Machine-learning estimates, not calculations

monoclinic ZrO2, complex of substitutional Ti on the Zr sublattice and W on the Zr site
functional: estimated HSE06
remark: shallow levels aren't counted
thermodynamic +3/+2 level above the valence band: 0.1 eV

HfZrO4 [Pc], As in place of one O atom next to substitutional Ti on the Zr sublattice, an ordered alloy
functional: estimated HSE06
remark: shallow levels aren't counted
ε(+3/+1) − E_V: 2.37 eV

bulk 2H-MoS2, P on S's site next to Sc on Mo's site
functional: ML-HSE06
neutral-state association energy: 0.36 eV

rhombohedral YOF, -1 state of interstitially diffusing I
functional: ML-predicted HSE06
energy barrier for diffusion (excluding formation): 1.37 eV

C-type Y2O3, Li_Y-H_i complex
functional: surrogate HSE06
binding energy (positive if they attract) (between neutral defects): 5.04 eV

wurtzite GaN, F on N's site next to Sb on Ga's site
functional: ML-predicted HSE06
equilibrium binding energy at the valence band's top: -2.12 eV

monoclinic HfO2, interstitial F and interstitial Ni side by side
functional: ML-HSE06
energy released by the reaction F_i(-1) + Ni_i(0) → F_i–Ni_i(-1): 0.41 eV

bixbyite Sc2O3, Si substituting for Sc in the first coordination shell of In occupying one Sc site
functional: ML-estimated HSE06
remark: shallow levels aren't counted
transition level above valence band (-1/-3): 5.45 eV

wurtzite AlN [P63mc], complex of a Mn_Al substitution and a Li_i interstitial
functional: estimated HSE06
binding energy of the pair in charge state +3: -1.07 eV

silicon, Mg on Si's site next to interstitial Na
functional: ML-estimated HSE06
remark: shallow levels aren't counted
0/-1 level below the conduction band minimum: 0.88 eV

crystalline InGaZnO4, with Ga and Zn ordered in rows, As_Ga-Mn_Zn pair
functional: ML-predicted HSE06
pair binding energy at total charge +3: -0.52 eV

C54 TiSi2, Mg(Ti) diffusing via V(Ti)
functional: ML-estimated r2SCAN
diffusion barrier: 3.87 eV

tetragonal rutile SnO2, In_Sn-Li_Sn complex
functional: ML-estimated HSE06
binding energy (positive if they attract) (In_Sn(-1) + Li_Sn(+1) → In_Sn–Li_Sn(0)): 1.13 eV

β-Si3N4, interstitially diffusing Te, q = 0
functional: ML-estimated HSE06
activation energy for migration: 0.23 eV

BeO [P63mc], diffusing Ta interstitials [+5], wurtzite
functional: ML-predicted r2SCAN
rate-limiting migration barrier: 3.43 eV

B4 ZnO, nearest-neighbor pair of a Cr interstitial and an Ag atom occupying a Zn site
functional: ML-predicted HSE06
binding energy (positive if they attract) (Ag_Zn(-1) + Cr_i(+1) → Ag_Zn–Cr_i(0)): 1.11 eV

zinc-blende GaP, Cd_Ga substitutional defect and Li at a site normally held by Ga on neighbouring sites
functional: ML-HSE06
binding energy associated with Cd_Ga(-1) + Li_Ga(0) + h⁺ → Cd_Ga–Li_Ga(0): 0.51 eV

4H-SiC [P63mc], titanium atom occupying a silicon site beside chlorine replacing a carbon atom
functional: ML-estimated HSE06
remark: shallow levels aren't counted
charge transition level (0/-1) below the conduction band minimum: 0.41 eV

beta-Ga2O3 [C2/m], 1NN complex of the Ti_Ga substitutional defect with substitutional Ti on the Ga site
functional: ML-predicted HSE06
energy released by the reaction Ti_Ga(0) + Ti_Ga(+1) → Ti_Ga–Ti_Ga(+1): 0.1 eV

C [Fd-3m], migration of interstitial Au, diamond-cubic, charge 0
functional: surrogate r2SCAN
diffusion barrier: 4.52 eV

Al2O3 [C2/m], Re migration by the interstitial mechanism, θ-phase, charge +1
functional: estimated r2SCAN
activation energy for migration: 1.07 eV

hexagonal La2O3 [P-3m1], interstitial N and Mg at a site normally held by La on neighbouring sites
functional: ML-estimated HSE06
energy released by the reaction Mg_La(-1) + N_i(-1) → Mg_La–N_i(-2): 0.22 eV

BN [F-43m], complex of the Y_B substitutional defect and Nb occupying one B site at nearest-neighbour separation
functional: surrogate HSE06
binding energy of the pair in charge state -1: 0.96 eV

diamond-cubic Ge, Bi on the Ge sublattice in the first coordination shell of a single Li interstitial
functional: ML-HSE06
remark: shallow levels aren't counted
transition level above valence band (+2/0): 0.58 eV

orthorhombic Si2N2O, nearest-neighbour configuration of N substituting for O and one Zn atom in place of a host Si atom
functional: ML-HSE06
remark: shallow levels aren't counted
+1/0 ionization level above the VBM: 1.17 eV

rhombohedral LaAlO3, N_i in charge state +3
functional: ML-r2SCAN
diffusion barrier: 0.91 eV

alpha-quartz SiO2, interstitial H directly beside Y at a site normally held by Si
functional: surrogate HSE06
defect-pair binding energy for Y_Si(-1) + H_i(-1) → Y_Si–H_i(-2): -0.48 eV

cubic GaAs, Mo on Ga's site next to interstitial Cr
functional: ML-estimated HSE06
pair binding energy for a Fermi level at mid-gap: 0.63 eV

litharge-type SnO, complex of titanium replacing a tin atom and an extra, interstitial beryllium atom
functional: ML-HSE06
binding energy of the pair in charge state +2: 0.19 eV

cubic BAs [F-43m], Be_B-Ge_B complex
functional: ML-HSE06
complex binding energy, Be_B(-1) + Ge_B(+1) → Be_B–Ge_B(0): 0.44 eV

bixbyite In2O3, extra, interstitial manganese atom beside a vacant indium site
functional: ML-estimated HSE06
binding energy of the -1 complex: 4.51 eV

CaF2 [Fm-3m], Zr occupying one Ca site and a single Ca vacancy on neighbouring sites
functional: ML-predicted HSE06
binding energy (positive if they attract) (Zr_Ca(+2) + v_Ca(-1) → Zr_Ca–v_Ca(+1)): 1.16 eV